Estimates, from a fitted model

Columns: ML-estimated linear coefficient of thermal expansion [10⁻⁶/K]; ML-estimated thermal conductivity [W/(cm K)]
BiGe₂Se₄ 15.4 0.0079
YLi₃ 31.5 0.30
Cu₃Mo₀.₂₃W₀.₇₇O₆ 8.1 0.023
Cs₂Se 34.9 0.0078
Sr2P3Ni 14.5 0.12
Mg₂GeS₄ 11.7 0.021
LiF₀.₉₉I₀.₀₁ 36.2 0.10
MnZrVGa 11.8 0.11
Sr3CaTa3AlO13 9.2 0.014
Pb₀.₈₉Cd₀.₁₁Te 20.6 0.011
K2Ta2P2S11 20.6 0.013
Gd₃FeO₆ 9.1 0.036
K₂Ga₂MoO₆ 12.6 0.031
Ru3Si 8.9 0.19
Cr₃Co₃Ni₃Cd [Fm-3m, No. 225] 13.3 0.15
In₃SbSe₃ 9.0 0.012